Output of a DFT surrogate for possibly hypothetical materials (not first-principles results).

AlP0.0625As0.9375–Ga0.0625Al0.9375As heterointerface on a (001) GaAs0.8125Sb0.1875 substrate
functional: ML-HSE06 with spin–orbit coupling
remark: this method failed a lab check
CBM of Al0.9375Ga0.0625As relative to AlAs0.9375P0.0625: 0.06 eV